Q: What does ML-r2SCAN give for the (110) surface plane of gallium sulfide (GaS) (Pnnm)?
A: The ionization potential (IP) is 6.09 eV.

Q: What does ML-r2SCAN give for the (01-18) surface plane of Sm3O4F (R-3m) (remark: 4f levels left out)?
A: The ionization potential (IP) is 5.23 eV.

Task: estimate the ML-r2SCAN result for the (01-15) surface plane of gadolinium thorium uranium oxide (Gd2Th2UO10) (R-3m).
Answer: ionization potential (IP) 6.09 eV

Task: estimate the ML-r2SCAN result for the (010) surface plane of lutetium oxide (Lu4O5) (P1).
Answer: ionization potential (IP) 2.88 eV

Task: estimate the ML-r2SCAN result for the (10-1) surface of Rb3Y2BiSe6 (C2/m).
Answer: ionization potential (IP) 4.81 eV

Q: What does ML-r2SCAN give for the (100) surface plane of potassium gallium selenide (K3Ga2Se4) (P-1)?
A: The ionization potential (IP) is 3.98 eV.

Task: estimate the ML-r2SCAN result for the (100) surface plane of Al2SiO4(OH)2 (Pna21).
Answer: ionization potential (IP) 7.22 eV

Q: What does ML-r2SCAN give for the (011) surface of Li3Sc5O9 (C2/c)?
A: The ionization potential (IP) is 5.80 eV.

Q: What does ML-r2SCAN give for the (110) surface plane of gallium lanthanum phosphide (GaLa2P3) (Cmc21)?
A: The ionization potential (IP) is 4.08 eV.

Q: What does ML-r2SCAN give for the (01-12) surface of Na2TlBiBr6 (R3)?
A: The ionization potential (IP) is 6.57 eV.

Task: estimate the ML-r2SCAN+rVV10 result for the (121) surface of Sr2SiS4 (Pnma).
Answer: ionization potential (IP) 5.21 eV

Q: What does ML-r2SCAN give for the (001) surface plane of GeHfO3 (C2)?
A: The ionization potential (IP) is 5.82 eV.